Q: What does ML-DFT (r2SCAN) give for NbSr9Li2 in P4/mmm?
A: The cohesion energy is 2.03 eV/atom.

Task: estimate the ML-r²SCAN+rVV10 result for CuTa4Te6Se2 in C2/c.
Answer: cohesion energy 4.96 eV/atom